Neither calculated nor measured, every value below is a machine-learned model's estimate of what the named method would find. Some random noise has been added.

For the relaxed adhesion energy (work per area to split the interface, minimized over which surface keeps the impurity) of TiSi-terminated Mn5Si3-structured Ti5Si3 (0001) covered first with an amount of S equivalent to 0.11 ML and then with Cu (111) (remark: this method has passed no lab check, and failed one on pairs that react), estimated r²SCAN+rVV10 yields 1.8 J/m^2.
This section concerns an Al_Ge-H_Ge pair in diamond-cubic Ge (Fd3̄m), whose binding energy (neutral pair from neutral constituents, > 0 is attractive) in estimated HSE is about 0.5 eV.
For the interface segregation energy (lowest-energy interface site minus semiconductor bulk site) for the Ru/Si (110) interface with an extra Cl atom between lattice sites (remark: an idealized interface), the estimated r²SCAN value is -1.8 eV.
The work of separation after relaxation that estimated r²SCAN+rVV10 assigns to Pd (001) in contact with rock salt-structured MgO (110) across an interface containing 10.7 Al atoms per square nanometre (remark: this method failed a lab check: a work of adhesion's change between two substrates) is about 2.0 J/m^2.
For Al (001) bonded to rock salt-structured LiF (001) with Zr at a dose of 4.2e14 cm^-2 in between (remark: this method failed a lab check: a work of adhesion's change between two substrates), we find the estimated r²SCAN+rVV10 relaxed work of adhesion to be about 0.57 J/m^2.
The estimated r²SCAN value of the interfacial dopant segregation energy for substitutional P where alpha-FeSi2 meets Ge (001) (remark: an idealized interface) is -1.7 eV.
Property: E_bind for neutral pair from neutral constituents (isolated defects minus complex); system: the (Zn_i–Sc_i) defect complex in wurtzite GaN; estimated HSE value: 1.0 eV.
The complex binding energy for neutral defects (energy cost of separating the pair) that estimated HSE assigns to the Mo–Li complex (Mo_{i}–Li_{i}) in Si is 1.1 eV.
Checked the estimated HSE binding energy (positive if they attract) (between neutral defects) for the cobalt–hydrogen complex (Co_i–H_S) in tungstenite (WS2) (#194) and got about 0.60 eV.
System: the Ni (111)/Si3N4 (0001) (β-silicon nitride type) stack with an amount of F equivalent to 1/4 ML between the layers (remark: not checked against measurements); functional: estimated r²SCAN; relaxed work of separation (cost per unit area of detaching the film, with the impurity on the more favourable face): 0.7 J/m^2.
For the amorphous SiO1.22N0.52/Si (001) heterointerface hosting a substitutional Al atom (remark: an idealized interface; a learned potential made the glass), the segregation energy (minimum dopant energy over interface sites minus its energy within the semiconductor) at the estimated r²SCAN level of theory is about -1.2 eV.
Next is Al at an interstitial site complexed with O-site Bi in alpha-quartz SiO₂, where estimated HSE puts the association energy (neutral defects, > 0 is attractive) at 4.1 eV.
At the estimated HSE level, the total binding energy (energy released on assembling the neutral cluster from isolated neutral defects) for a dopant-vacancy complex of composition C2PV in diamond-cubic germanium (Fd-3m, No. 227) is about 1.6 eV.
